# Surrogate-model predictions for real and hypothetical materials (not calculations)

Zr$_2$TaGe$_6$ (C222) | ML-r²SCAN | ω$_p$ 4.47 eV
Ag5Cr2La (I4/mcm) | ML-r²SCAN | ω$_p$ 2.76 eV
Ti$_2$MoNi (Fm$\bar{3}$m) | ML-r²SCAN | ω$_p$ 3.35 eV
Ru$_4$ZnP$_2$ (Pnma) | ML-r²SCAN | ω$_p$ 2.42 eV
Nb$_3$VTe$_8$ (Cm) | ML-r²SCAN+rVV10 | ω$_p$ 1.39 eV
MnIn$_3$CuGe (P2/m) | ML-r²SCAN | ω$_p$ 4.19 eV
Ti$_2$Te$_3$ (Pbcn) | ML-r²SCAN+rVV10 | ω$_p$ 1.03 eV
ScRh$_5$In$_4$ (P4/mmm) | ML-r²SCAN | ω$_p$ 3.79 eV